Properties predicted by machine learning for possibly hypothetical materials (not first-principles results).

ML-r2SCAN meta-GGA gives Ag₃BSe₃ in No. 4 (remark: without LO-TO splitting) a highest-frequency Γ mode without LO–TO splitting of 725 cm^-1.

ML-r2SCAN+rVV10 predicts that CaZn2Sb2 in P-3m1 (remark: without LO-TO splitting) has a highest-frequency Γ mode without LO–TO splitting of 200 cm^-1.

ML-r2SCAN+rVV10 predicts that Pb2CeCl8 in C2/m (remark: without LO-TO splitting) has a highest-frequency Γ mode without LO–TO splitting of 291 cm^-1.

ML-r2SCANh gives Mg2V2O7 in C2/m (remark: without LO-TO splitting) a highest-frequency Γ mode without LO–TO splitting of 998 cm^-1.